Estimates, from a fitted model

The ML-estimated bulk modulus of CdCl is 17 GPa at ambient temperature.
The ML-estimated bulk modulus of YbSrGe$_{4}$N$_{7}$ is 160 GPa at ambient temperature.